Estimated by a model fitted to DFT

Q: What does ML-estimated r2SCAN+rVV10 give for cubic CdS(111)A grown on cubic CuI(111)B?
A: The work per unit area to separate the interface into two free surfaces is 0.9 J/m².

Q: What does ML-estimated r2SCAN+rVV10 give for P213 PdGa(100) on P4/nmm BaHI(001) (remark: this method failed a lab check: work of separation)?
A: The work per unit area to separate the interface into two free surfaces is 0.5 J/m².

Task: estimate the ML-estimated r2SCAN+rVV10 result for tetragonal TaRu(110) grown on cubic RuAl(111).
Answer: work per unit area to separate the interface into two free surfaces 5.2 J/m²

Q: What does ML-estimated r2SCAN+rVV10 give for F-43m AlP(100) on Fm-3m Xe(100)?
A: The work per unit area to separate the interface into two free surfaces is 0.2 J/m².

Task: estimate the ML-estimated r2SCAN+rVV10 result for rhombohedral Sb(0001) grown on cubic ZrRh3(111).
Answer: work per unit area to separate the interface into two free surfaces 2.1 J/m²

Q: What does ML-estimated r2SCAN+rVV10 give for cubic TbHg(111) grown on orthorhombic Pd2B(010)?
A: The work per unit area to separate the interface into two free surfaces is 3.1 J/m².

Task: estimate the ML-estimated r2SCAN+rVV10 result for hexagonal Ti2AlC(0001) grown on trigonal Mg4Ta2O9(0001) (remark: this method failed a lab check: work of separation).
Answer: work per unit area to separate the interface into two free surfaces 2.4 J/m²

Q: What does ML-estimated r2SCAN+rVV10 give for hexagonal Nb2AlC(0001) grown on hexagonal Ti2AlC(0001)?
A: The work per unit area to separate the interface into two free surfaces is 5.3 J/m².

Q: What does ML-estimated r2SCAN+rVV10 give for P63/mcm Zr5Al3C(0001) on P42/mnm MoO2(100)?
A: The work per unit area to separate the interface into two free surfaces is 2.8 J/m².

Task: estimate the ML-estimated r2SCAN+rVV10 result for R-3c LaAlO3(11-20) on F-43m BP(110).
Answer: work per unit area to separate the interface into two free surfaces 2 J/m²

Task: estimate the ML-estimated r2SCAN+rVV10 result for hexagonal WC(11-20) grown on tetragonal TiH2(112).
Answer: work per unit area to separate the interface into two free surfaces 3.3 J/m²

Task: estimate the ML-estimated r2SCAN+rVV10 result for monoclinic Pd5B2(100) grown on tetragonal Ti5Te4(100).
Answer: work per unit area to separate the interface into two free surfaces 1.6 J/m²